Estimates, from a fitted model

ML-estimated thermal conductivity k [W/(m K)]
Na2Si6TiN6O6, 5.1
Rb2Dy2Cd2TeS5, 0.96
Ti4AgBi2, 1.88
Mg2Ge0.81Si0.19, 3.91
KAg5Te3, 0.210
Ge3As6PbO22, 3.95
ScBrO3, 2.46
Fe2CuBr8, 1.42
Co1.24CuGe0.76S4, 2.54
Bi3.08Te1.77S0.92Se0.23, 0.471
KTmI4, 0.60
Sr4Mg3Co3Sn5, 1.33
Sb0.1P0.9, 5.5
Ta4GeTe4, 1.55
FeTe3W, 2.23
NbCoO3F, 1.86
SmZn2Bi2, 3.13
Rb3VSe4 (I-43m), 0.71
Cs3Sb1.79Bi0.21Cl9, 0.346
K2Zn8CdGeP8, 1.86
SrGa2GeS6, 1.01
Si2Ru, 16.8
ZnMoN2, 17.8
SrZnGe0.8C0.2O3F2, 1.64